Estimated by a model fitted to DFT

interface between Pb (001) and TiO2 (100) (rutile structure) | ML-r2SCAN+rVV10 (remark: this method failed a lab check: a work of adhesion's change between two substrates) | ideal work of separation (W_sep): 0.44 J m⁻²
Zr (10-11) on top of LiZn (100) | ML-r2SCAN+rVV10 | separation work: 2.38 J m⁻²
TaSe3 (001) on top of Cu6Sn5 (100) | ML-r2SCAN+rVV10 | separation work: 0.86 J m⁻²
interface between CoAl (110) and BaO-terminated BaTiO3 (001) (cubic perovskite structure) | ML-r2SCAN+rVV10 (remark: this method failed a lab check: a work of adhesion's change between two substrates) | ideal work of separation (W_sep): 0.81 J m⁻²
HfSe3 (001) on top of SrTiO3 (110) | ML-r2SCAN+rVV10 | separation work: 0.39 J m⁻²
TaAs (101) on top of TaSe3 (001) | ML-r2SCAN+rVV10 | separation work: 1.09 J m⁻²
P63/mcm Nb5N6(10-10) on Fm-3m BaS(100) | ML-r2SCAN+rVV10 (remark: this method failed a lab check: work of separation) | separation work: 1.62 J m⁻²
ZrIr3 (110) on top of RuSi (110) | ML-r2SCAN+rVV10 (remark: this method failed a lab check: work of separation) | separation work: 5.06 J m⁻²
I-4 Cu2ZnGeTe4(001) on Fm-3m SrS(100) | ML-r2SCAN+rVV10 | separation work: 0.7 J m⁻²
P4/nmm LaSF(001) on P42/mnm GeO2(100) | ML-r2SCAN+rVV10 | separation work: 0.3 J m⁻²
Fe4N (110) on top of ZnPtF6 (01-12) | ML-r2SCAN+rVV10 (remark: this method failed a lab check: work of separation) | separation work: 2.35 J m⁻²
Pd2B (101) on top of Ti3Ge (101) | ML-r2SCAN+rVV10 | separation work: 3.63 J m⁻²